crystal	symmetry	functional	maximum on-site magnetic moment [μB]
ScBe2Cu3	#51	ML-r2SCAN	0.176